Estimates for ideal, clean interfaces

FeS$_{2}$(100) grown on BaF$_{2}$(111) by ML-predicted r²SCAN+rVV10 → interfacial work of separation 0.57 J/m^2
bcc W(110) grown on Pd$_{3}$B(110) by ML-predicted r²SCAN+rVV10 → interfacial work of separation 4.31 J/m^2